Estimates, from a fitted model

# ML-estimated melting temperature [K]; ML-estimated bulk modulus B [GPa]
TlSn2Br5 (I4/mcm) = 556 18
I2Xe = 392 7.9
CuSi2 = 1058 110
Cu3P11 = 1031 76
K3BiBr6 = 771 13
CsPrMgCl6 = 991 20
VPRh = 1723 210
Mn4Fe2Ge3 = 1255 100
Cu3Li5 (P6_3/mmc) = 644 35
Li2Fe3F8 = 1140 79
Hf5Si3 = 2824 150
Ba3H4Cl4 = 975 30
Na3PO4 = 1372 55
AlPdSi = 1284 140
LiCr3ICl9 = 750 20
Gd3P2C2F21 = 655 30
Na3Sr3In11Ga4N18 = 1537 120
YbMn2 = 1282 67
Zr5FeIn3 = 1644 110
Rb0.5Cs0.5Cl = 895 17
NaSeZrAs = 1595 50
V2Se9 = 710 18
YAl3Cl12 = 478 11
MgNi3 = 1413 130
YHo = 1614 41
OF = 105 4.5
AuCr2 = 1619 150
InCl3 = 681 13
V2W = 2446 220
K7Cu3F13 = 1010 38
HO2 = 247 10
Cd4As2O9 = 1432 90